Estimates for ideal, clean interfaces

## cubic Fe (110) on tetragonal AgGaS2 (101)
estimated r2SCAN+rVV10 results
remark: this method failed a lab check: work of separation
work of separation: 2.21 J/m²